Neural-network predictions for possibly hypothetical materials (not calculations).

Cd0.625Mg0.375Se/Al0.5Ga0.5As0.5Sb0.5 on InP(001) | ML-HSE06 + spin-orbit coupling (remark: this method failed a lab check) | hole barrier from the first layer into the second -1.35 eV